| Compound | Space group | Functional | Result |
|---|---|---|---|
| LiCuS (lithium copper sulfide) | P63/mmc | ML-r2SCAN meta-GGA | r2SCAN electronic dielectric constant 6.9 |
| Li5Sb5WO18 | P-1 | ML-r²SCANh | ion-clamped dielectric constant 3.7 |
| NaTiS4 (sodium titanium sulfide) | P21/c | ML-r²SCAN and r²SCAN+rVV10 | ion-clamped dielectric constant 6.5 |
| Ca2Mn3Tl2Ga2F18 | Pc | ML-HSE06 hybrid DFT | ion-clamped dielectric constant 2.4 |
| RbInTe2 | R-3m | ML-r2SCAN meta-GGA | r2SCAN electronic dielectric constant 7.5 |
| K6U5V2Si3O29 | P-1 | ML-r2SCAN meta-GGA | r2SCAN electronic dielectric constant 3.2 |
| FeO(OH) | R3m | ML-r²SCAN+U and HSE06 | ion-clamped dielectric constant 4.2 |
| GaFe3CoO8 | P-1 | ML-HSE06 hybrid DFT | ion-clamped dielectric constant 6.1 |
| Ge3N4 | I-43d | ML-r2SCAN meta-GGA | ion-clamped dielectric constant 5.4 |
| Mg3TeO6 | I23 | ML-HSE06 hybrid DFT | ion-clamped dielectric constant 3.0 |
| Cs3MgH5 (cesium magnesium hydride) | I4/mcm | ML-HSE06 hybrid DFT | ion-clamped dielectric constant 2.9 |
| CsKSiTe2S | P-1 | ML-r²SCAN and r²SCAN+rVV10 | ion-clamped dielectric constant 4.0 |